Estimates, from a fitted model

For each compound: ML-estimated Debye temperature Θ_D [K]; ML-estimated point of fusion [kelvin]; ML-estimated incompressibility [GPa]; ML-estimated atomic volume [Å³]; ML-estimated thermal conductivity [W/mK]
Dy3ZrAs5 = 284, 2047, 92, 21.4, 7.1
Cr0.4Bi0.6SbS3 = 225, 982, 38.7, 22.8, 0.74
BRuAsZn = 366, 1355, 144, 13.10, 10
Mn5P1.69Al1.31 = 448, 1413, 108, 12.94, 5.9
intermetallic La2VCoRh6 [Pnma] = 233, 1518, 155, 16.45, 8
YFeAsO [Cmme] = 343, 1799, 99, 15.85, 4.1
Co5PGa2 = 404, 1296, 182, 11.64, 10
zinc copper scandium sulfide Zn0.8Cu0.2Sc2S4 = 372, 1686, 85, 20.4, 2.9
Ba0.42Ni4Sb4.86Sn7.14 [Im-3] = 267, 1005, 84, 22.5, 20
intermetallic Nb7.47Ni5.53 = 384, 1661, 207, 14.77, 13
lanthanum cadmium ruthenium oxide LaCd3Ru4O12 = 426, 1571, 194, 11.78, 2.6
bismuth terbium iridium sulfide Bi1.5Tb0.5Ir3.5S2 [C2/m] = 212, 1596, 153, 18.59, 3.3
barium ruthenium phosphide BaRu2P2 = 322, 1814, 86, 19.69, 19
intermetallic Sm4.49Mn0.93Hg0.51 = 174, 1148, 46.4, 29.2, 0.8
GdRe2GeC = 289, 2061, 181, 15.91, 11
Sr2Y3(AsO)2 = 309, 2067, 78, 21.7, 3.2
CrFe0.63Co1.37N = 492, 1493, 227, 9.98, 5.9
terbium cobalt germanide Tb2Co3Ge [P6_3/mmc] = 292, 1565, 112, 16.62, 5.4
intermetallic Mg(CrSn)6 = 324, 1195, 84, 18.08, 2.4
neodymium scandium silicide NdScSi3 = 424, 1682, 92, 19.03, 17
intermetallic Er3FeNi [C2/m] = 201, 1072, 68, 21.9, 1.3
Sn0.943Y0.057C0.97O0.01 = 406, 1452, 119, 16.39, 24
Sb6Ce3Au20 = 159, 1180, 101, 20.4, 12
Hg(SbO3)2 = 323, 1364, 135, 12.80, 8